These calculated values have been blurred a little, so none is exact

At the approximate HSE06 level, the Sr_Hf–Ti_Hf complex in ferroelectric orthorhombic HfO2 (remark: the host may rearrange around Sr_Hf–Ti_Hf(0)) shows an E_b for neutral pair from neutral constituents (> 0 is attractive) of 1.2 eV.
At the approximate HSE06 level, the C_Si–H_i complex in 4H-SiC shows an E_b for C_Si^0 + H_i^- → (C_Si–H_i)^- (> 0 is attractive) of 0.97 eV.